Approximate values from a learned model for real and hypothetical materials (not first-principles results)

| crystal | symmetry | case | theory | γ_surf [J m⁻²] |
|---|---|---|---|---|
| AgYSe2 (0001) | R-3m | - | ML-r²SCAN | 0.36 |
| Ce2AuP2O (001) | P-1 | - | ML-r²SCAN | 0.82 |
| Cs5Au4Cl (001) | Immm | - | ML-r2SCAN+rVV10 | 0.25 |
| NaCl-type ytterbium monophosphide (100) | - | - | ML-r²SCAN | 0.84 |
| LaRu2CP (310) | Cmcm | - | ML-r²SCAN | 1.48 |
| Ti2TaGe2C2 (01-12) | P-3m1 | - | ML-r²SCAN | 1.50 |
| Sn4NS2Cl (001) | C2 | - | ML-r2SCAN+rVV10 | 0.25 |
| Pt3Al3Ge4 (110) | Im-3m | - | ML-r²SCAN | 0.90 |
| GaAlSeS (11-20) | P3m1 | - | ML-r2SCAN+rVV10 | 0.94 |
| CaGa2Se4 | P63 | (11-22) surface | ML-r²SCAN | 0.45 |
| NaInS2 (101) | I-42d | - | ML-r2SCAN+rVV10 | 0.58 |
| NiSe5 (01-13) | P-3m1 | - | ML-r²SCAN | 0.19 |